Predictions of a model fitted to DFT for known or invented materials:

Task: estimate the ML-HSE06 result for an As substitutional on Ga (AsGa) in InGa3P4 (space group P-43m, no. 215) (remark: further charges may be stable).
Answer: transition level above valence band (+1/0) 1.10 eV

Q: What does ML-HSE06 + SOC give for Al0.5625Ga0.4375As0.75P0.25/GaAs, pseudomorphic on GaAs(001) (remark: this method failed a lab check)?
A: The electron barrier from the first layer into the second is -0.20 eV.

Q: What does ML-r2SCAN+rVV10 give for melt-quenched amorphous Ta0.67Al0.27W0.06O2.26 (remark: a learned potential made the glass)?
A: The Young's modulus is 88 GPa.

Q: What does ML-HSE06 + SOC give for In0.9375Ga0.0625As/MgSe, pseudomorphic on CdS(110) (remark: this method failed a lab check)?
A: The hole barrier from the first layer into the second is 2.01 eV.

Task: estimate the ML-r2SCAN+U result for Ca2NbO4 (space group P21/c) (at 300 K).
Answer: isotopically pure lattice thermal conductivity 3.2 W/(m K)

Q: What does ML-r2SCAN on a learned potential's paths give for v_Al migration in zirconium dialuminide (space group Cmcm, no. 63) (path: the easiest)?
A: The migration barrier is 0.61 eV.

Task: estimate the ML-r2SCAN+rVV10 result for C8H16Ba2O14 (space group P-1, no. 2).
Answer: energy of formation -1.16 eV per atom

Task: estimate the ML-HSE06 result for Th5InAs4 (space group R-3m, no. 166).
Answer: predicted band gap 0.00 eV

Q: What does ML-r2SCAN give for SmWN3 (space group Pna21, no. 33)?
A: The mean electron mass is 0.75 electron masses.

Task: estimate the ML-DD-RSH-CAM result for S vacancy in LiBS2 (space group Pna21) (remark: further charges may be stable).
Answer: transition level above valence band (+1/0) 2.62 eV

Task: estimate the ML-r2SCAN result for a NiAuZn(11-2) slab (space group Cm, no. 8).
Answer: work function 4.82 eV

Q: What does ML-r2SCAN give for Au2Pb on Si(001), with segregated Ge?
A: The interface energy is 0.45 J/m².